Properties predicted by machine learning for known or invented materials:

Calculations on Ca2 N2 O11 Ti6 (Cm) with ML-r²SCANh, of the electrons alone, at long wavelengths yield a linear birefringence of 0.26. Calculations on Ga3 Na1 S1 Te4 Tl1 (Cmm2) with ML-r²SCANh, of the electrons alone, at long wavelengths yield an index of refraction (n) of 2.7. Calculations on As7 F1 Sr2 (Cm) with ML-HSE yield an index of refraction (n) of 2.9. With ML-r²SCAN, we obtain for Ag1 C3 Zr4 (Pm$\bar{3}$m) a reflectance at 650 nm of 46 %.